Surrogate-model predictions

Compound	Space group	System	Functional	Remark	Result
3C-SiC	-	1NN complex of Ba on the C sublattice with a single O atom replacing C	ML-estimated HSE06	shallow levels aren't counted	ε(+2/+1) referenced to the valence band edge 0.96 eV
HfZrO4	Pc	Na atom at an interstitial site beside W replacing a Hf atom, an ordered alloy	ML-estimated HSE06	shallow levels aren't counted	-3/-5 level relative to the VBM 5.36 eV
hexagonal GaN	-	nearest-neighbour configuration of Cu at an interstitial site and an interstitial C atom	surrogate HSE06	shallow levels aren't counted	ε(+1/0) − E_V 2.28 eV
β-Ga2O3	C2/m	nearest-neighbour pair of the P-on-O substitution and the Li_i defect	ML-HSE06	shallow levels aren't counted	thermodynamic charge transition level (+4/+2) from the valence band 1.47 eV
monoclinic ZrO2	P21/c	vacancy of Zr next to interstitial Cr	ML-estimated HSE06	shallow levels aren't counted	thermodynamic -1/-2 level above the valence band 3 eV
θ-Al2O3	-	Sn at an Al site paired with Sn replacing an Al atom	ML-HSE06	shallow levels aren't counted	energy of the +2/0 transition above the valence band top 4.44 eV
A-type La2O3	-	C occupying one O site directly beside W occupying one La site	ML-HSE06	shallow levels aren't counted	+3/+2 level relative to the VBM 2.67 eV
h-BN	P63/mmc	Al on B's site next to O on N's site	ML-predicted HSE06	shallow levels aren't counted	transition level above valence band (0/-1) 3.9 eV
beta-Si3N4	P63/m	Si vacancy beside a B_Si substitution	ML-predicted HSE06	shallow levels aren't counted	ε(-1/-2) − E_V 1.78 eV
zincite (ZnO)	-	Ag_Zn-As_O complex	surrogate HSE06	shallow levels aren't counted	+2/0 level, VBM-referenced 1.05 eV
orthorhombic Si2N2O	-	Nb_Si-Sr_Si complex	estimated HSE06	shallow levels aren't counted	ε(+2/+1) referenced to the valence band edge 0.15 eV
polar orthorhombic HfO2	-	molybdenum substituting for hafnium paired with a tantalum atom occupying a hafnium site	ML-estimated HSE06	shallow levels aren't counted	position of the -1/-2 level above the VBM 5.11 eV
bixbyite In2O3	Ia-3	Ca in place of one In atom paired with Si at an In site	ML-estimated HSE06	shallow levels aren't counted	energy of the +1/0 transition above the valence band top 0.7 eV
zinc-blende GaSb	-	Mn_i defect immediately neighbouring Mg on the Ga sublattice	ML-estimated HSE06	shallow levels aren't counted	energy of the +1/0 transition above the valence band top 0.34 eV
InGaZnO4	P2/m	Na_In-Se_O complex, an ordered alloy	estimated HSE06	shallow levels aren't counted	E(+2/0) − E_VBM 1.31 eV
α-quartz SiO2	-	first-neighbour pair formed by a vacancy on the Si sublattice and one Be atom in an interstitial position	ML-HSE06	shallow levels aren't counted	0/-1 thermodynamic level (from VBM) 4.62 eV